These calculated values have been blurred a little, so none is exact

We ran approximate HSE06 on a pair made of lutetium incorporated on the hafnium sublattice and strontium incorporated on the hafnium sublattice in monoclinic hafnia (remark: the host may rearrange around Lu_Hf–Sr_Hf(+2); the host may rearrange around Sr_Hf(+2)) and found that its pairing energy (positive = bound) for Fermi level at the host's own trapped hole's level is 0.13 eV.

We ran approximate HSE06 on Cl on C's site next to interstitial C in 4H-SiC (P63mc) (remark: Cl_C–C_i(0) has rearranged away from the named sites) and found that its pairing energy (positive = bound) for neutral defects is 3.74 eV.